Machine-learning estimates, not calculations

formula	functional	remark	work of separation [J/m²]
AgAlSe₂ (101) with a SmRh (100) overlayer	ML-estimated r2SCAN+rVV10	this method failed a lab check: work of separation	2.2
Fe₃Al (100) with a TaO₂ (110) overlayer	ML-estimated r2SCAN+rVV10	-	2.8
Pm-3m BaZrO3(100) on P4/nmm BiOF(001)	ML-estimated r2SCAN+rVV10	-	0.8
Ti (0001) with a Ni₂Si (001) overlayer	ML-estimated r2SCAN+rVV10	-	4.8
Ag₂ZnSiS₄ (010) with a Cu₂CdSiS₄ (010) overlayer	ML-estimated r2SCAN+rVV10	-	0.8
Pm-3m TiIr3(110) on P21/c SrNb2O6(010)	ML-estimated r2SCAN+rVV10	this method failed a lab check: work of separation	1.7
Fd-3m ScNi2(111) on P6/mmm ScB2(0001)	ML-estimated r2SCAN+rVV10	-	5.4
LaRh (111) with a Ti₂N (210) overlayer	ML-estimated r2SCAN+rVV10	-	2.9
Pd(001) on WC-ended W2C(110) (ζ-Fe2N structure)	ML-estimated r2SCAN+rVV10	this method has passed no lab check, and failed one on pairs that react	4.2
Tb (0001) with a LaMg₂ (111) overlayer	ML-estimated r2SCAN+rVV10	-	2
Os(0001) on NaTaO3(120) (orthorhombic perovskite structure)	ML-estimated r2SCAN+rVV10	this method failed a lab check: a work of adhesion's change between two substrates	1.1
Fm-3m Ni(100) on R-3m KSmS2(10-14)	ML-estimated r2SCAN+rVV10	this method failed a lab check: work of separation	1.6
cubic GaN (110) with a SrSnO₃ (001) overlayer	ML-estimated r2SCAN+rVV10	-	2.3
R-3m RbDyS2(10-14) on R-3m RbLuO2(10-14)	ML-estimated r2SCAN+rVV10	-	0.8
Ti(0001) on Ni2Si(210) (Co2Si structure)	ML-estimated r2SCAN+rVV10	this method has passed no lab check, and failed one on pairs that react	4.7
LuNiSb (100) with a CaBr₂ (100) overlayer	ML-estimated r2SCAN+rVV10	-	0.9
AgScO₂ (01-12) with a NiSb (10-10) overlayer	ML-estimated r2SCAN+rVV10	this method failed a lab check: work of separation	0.6
Pm-3m MgAg(110) on P63/mmc Re(10-10)	ML-estimated r2SCAN+rVV10	-	3.2
I4/mmm Ba2HfS4(001) on Pn-3m SiC2N4(100)	ML-estimated r2SCAN+rVV10	-	0.5
Ag (111) with a Ti₃InN (111) overlayer	ML-estimated r2SCAN+rVV10	-	2.8
CrB₄ (100) with an YSb (100) overlayer	ML-estimated r2SCAN+rVV10	-	2.6
BeF₂ (10-11) with an Ir (111) overlayer	ML-estimated r2SCAN+rVV10	this method failed a lab check: work of separation	0.7
W (110)/orthorhombic perovskite-type LaInO₃ (100)	ML-estimated r2SCAN+rVV10	this method failed a lab check: a work of adhesion's change between two substrates	2.7
Pd₃Sn (111) with a tetragonal MoO₂ (101) overlayer	ML-estimated r2SCAN+rVV10	-	1.9
Rb₂O (100) with a CdTe (100) overlayer	ML-estimated r2SCAN+rVV10	-	0.5
TbHg (100) with a HoTe (100) overlayer	ML-estimated r2SCAN+rVV10	-	1.7
RuB₂ (100) with a ScGe (010) overlayer	ML-estimated r2SCAN+rVV10	-	2.6
Cmcm CrB(010) on I4/mmm Y2BiO2(103)	ML-estimated r2SCAN+rVV10	-	2.4
Fm-3m Al(110) on I4/mmm Sr3Ti2O7(001)	ML-estimated r2SCAN+rVV10	this method failed a lab check: work of separation	1.1
CuSe₂ (101) with an As (0001) overlayer	ML-estimated r2SCAN+rVV10	-	0.4
I4/mmm In(001) on P-43m Cu3TaTe4(100)	ML-estimated r2SCAN+rVV10	this method failed a lab check: work of separation	0.7
1T'-MoTe₂ (001) with a TiSb₂ (101) overlayer	ML-estimated r2SCAN+rVV10	-	0.5